Rough figures, taken from calculations and perturbed at random.

The impurity segregation energy (interface minus bulk GaAs) that approximate HSE06 hybrid DFT assigns to P replacing As at the interface between Al<sub>0.25</sub>Ga<sub>0.75</sub>As and the GaAs(001) substrate (1.56×10¹⁴/cm²) is about 0.0 eV.
With exchange and correlation described by approximate r2SCAN meta-GGA, the impurity segregation energy (interface minus bulk Si<sub>0.75</sub>Ge<sub>0.25</sub>) for Cl as an interstitial at the interface of Si0.75Ge0.25 on Si(001) (1.69×10¹⁴ per cm²) (remark: the alloy is an ordered stand-in) is about -0.04 eV.
If approximate r2SCAN meta-GGA is used for interstitial sodium at the interface of Si<sub>0.5</sub>Ge<sub>0.5</sub> grown on (001)-oriented germanium (1.55×10¹⁴/cm²) (remark: the alloy is an ordered stand-in), the resulting ΔE<sub>seg</sub> (bulk Ge → interface) is -0.10 eV.
For reference, the approximate r2SCAN meta-GGA impurity segregation energy (interface minus bulk GaSb) for Sc replacing Ga at the interface between InAs and the GaSb(001) substrate (1.33×10¹⁴/cm²) is -0.13 eV.
Here the impurity segregation energy (interface minus bulk Si<sub>0.25</sub>Ge<sub>0.75</sub>) for Sn in place of Ge or Si at the interface of Ge on Si0.25Ge0.75(001) (0.79×10¹⁴ per cm²) (remark: the alloy is an ordered stand-in) is given by approximate r2SCAN meta-GGA as about -0.01 eV.
The approximate r2SCAN meta-GGA functional places the ΔE<sub>seg</sub> (bulk Ge → interface) for Si<sub>0.5</sub>Ge<sub>0.5</sub> on Ge(001) with a substitutional Be impurity (Ge or Si site) at the interface (0.78×10¹⁴/cm²) (remark: the alloy is an ordered stand-in) at 0.1 eV.
Evaluating the impurity segregation energy (interface minus bulk GaAs) for the Se-for-As or Se-for-P substitution at the heterointerface of In<sub>0.5</sub>Ga<sub>0.5</sub>P on (001)-oriented GaAs (0.78×10¹⁴/cm²) with approximate r2SCAN meta-GGA gives about -0.12 eV.
